Output of a DFT surrogate for possibly hypothetical materials (not first-principles results).

## Ca2ZrO3 (space group P4/mmm), Ca and O on each other's sites, charge: 0
ML-r2SCAN meta-GGA results
energy to exchange two nearby atoms: 7.6 eV

## PaP (space group Fm3̄m, #225), phosphorus–protactinium anti-site defect pair, charge: 0
ML-r2SCAN+rVV10 results
energy to exchange two nearby atoms: 8.7 eV

## TiCrMnC (space group P4/nmm), Ti and Cr on each other's sites, charge: 0
ML-r2SCAN meta-GGA results
energy to exchange two nearby atoms: 0.5 eV

## Hf₅VC₆ (space group C2/m, #12), vanadium–hafnium anti-site defect pair, charge: 0
ML-r2SCAN meta-GGA results
energy to exchange two nearby atoms: 1.2 eV

## MnGeF₆ (space group Fm3̄m, #225), manganese–fluorine anti-site defect pair, charge: 0
ML-r2SCAN+U results
energy to exchange two nearby atoms: 5.7 eV

## Y4InSi3 (space group Pmm2), Si and Y on each other's sites, charge: 0
ML-r2SCAN meta-GGA results
energy to exchange two nearby atoms: 4.9 eV

## Hf₂Pt (space group I4/mmm, #139), platinum–hafnium anti-site defect pair, charge: 0
ML-r2SCAN meta-GGA results
energy to exchange two nearby atoms: 3.1 eV

## Bi₂WO₆ (bismuth tungsten oxide) (space group Fmm2, #42), tungsten–bismuth anti-site defect pair, charge: 0
ML-r2SCAN meta-GGA results
energy to exchange two nearby atoms: 2.9 eV

## ZnCd₃Ir₈S₂₀ (space group P1̄, #2), zinc–iridium anti-site defect pair, charge: 0
ML-r2SCAN+rVV10 results
energy to exchange two nearby atoms: 1.3 eV

## PdIrSeO6 (space group P-31c), Ir and Se on each other's sites, charge: 0
ML-r2SCAN meta-GGA results
energy to exchange two nearby atoms: 0.3 eV

## RbAuBi₂ (space group Cmcm, #63), bismuth–gold anti-site defect pair, charge: 0
ML-r2SCAN meta-GGA results
energy to exchange two nearby atoms: 0.8 eV

## tri-alpha-PbO2-type zinc tantalate, tantalum–zinc anti-site defect pair, charge: 0
ML-r2SCAN meta-GGA results
energy to exchange two nearby atoms: 1.0 eV